Neural-network predictions for possibly hypothetical materials:

[ML-r2SCAN meta-GGA] Rh, isolated Ge solute atom: ΔH_sol (elemental solute reference) = -0.80 eV
[ML-r2SCAN meta-GGA] Nb (Im-3m), dilute Ru solute: ΔH_sol (elemental solute reference) = -1.14 eV